Neural-network predictions for possibly hypothetical materials (not first-principles results):

non-crystalline Fe$_{66}$C$_{14}$Si$_{11}$P$_{9}$ by ML-r²SCAN (remark: a learned potential made the glass; the modulus is about 15% above a fully relaxed glass's) => Young modulus 167 GPa